formula & space group & functional & energy difference between the first and second conduction bands [eV] \\
\hline
rhombohedral platinous bromide & R-3m & ML-r2SCAN+rVV10 & 0.29 \\
AlSb & P42/mnm & ML-r2SCAN+rVV10 & 0.04 \\
monoclinic Al2Te15Pb7O41 & P21/c & ML-r2SCAN & 0.00 \\
C18H4F10Cr2O & P1 & ML-r2SCAN+rVV10 & 0.17 \\
triclinic C14H18ClTh3O4 & P-1 & ML-r2SCAN+rVV10 & 0.05 \\
orthorhombic Mg3Sn2Se7 & Cmc21 & ML-r2SCAN & 0.24 \\
monoclinic Ca4Sc2NbVO12 & P21/c & ML-r2SCAN & 0.01 \\
monoclinic C9H10AgNO2 & P21 & ML-r2SCAN+rVV10 & 0.02 \\
monoclinic Sr5CaS6 & C2/m & ML-r2SCAN+rVV10 & 0.78 \\
SrCa3Si6Se8S8 & I-4 & ML-r2SCAN+rVV10 & 0.08 \\
cubic LiAlGe & F-43m & ML-r2SCAN & 1.38 \\
monoclinic HgZnSeTe & Cc & ML-r2SCAN+rVV10 & 1.84 \\
tetragonal Ba4HfTi4O14 & P4/mmm & ML-r2SCAN & 0.00 \\
rhombohedral Rb3(CO3)F & R-3c & ML-r2SCAN & 1.23 \\
triclinic C4H6F4Li2N2O11Te4 & P-1 & ML-r2SCAN+rVV10 & 0.03 \\
triclinic C24H22Na2O12P4 & P-1 & ML-r2SCAN+rVV10 & 0.13 \\
C8H22I4O2Pb & P21/c & ML-r2SCAN+rVV10 & 0.05 \\
LiSrN & Pnma & ML-r2SCAN & 0.74 \\
RhPb2AlS4 & I-4 & ML-r2SCAN & 0.40 \\
monoclinic PS2 & Pc & ML-r2SCAN+rVV10 & 0.04 \\
N14H9ClF2O2Te & P-1 & ML-r2SCAN+rVV10 & 0.05 \\
monoclinic Sn(PO4)Br & C2/m & ML-r2SCAN & 1.77 \\
Cs2CuTaSe4 & P2/c & ML-r2SCAN+rVV10 & 0.02 \\
triclinic KZn2P3O10 & P-1 & ML-r2SCAN & 1.52 \\
monoclinic Sr4P2Te & Pc & ML-r2SCAN+rVV10 & 0.10 \\
monoclinic TiSi17N24 & Pm & ML-r2SCAN & 0.08 \\
tetragonal CsNa2SbS4 & I-42m & ML-r2SCAN+rVV10 & 1.79 \\
orthorhombic Ca2MgAsSb & Cmc21 & ML-r2SCAN & 0.66 \\
rhombohedral MgBe7Hg8Se16 & R3c & ML-r2SCAN+rVV10 & 0.98 \\
hexagonal CaY4Ge3O13 & P63 & ML-r2SCAN & 0.71 \\
trigonal YBiTiO6 & P312 & ML-r2SCAN+rVV10 & 2.06 \\
orthorhombic CsCuS4 & P212121 & ML-r2SCAN & 0.01 \\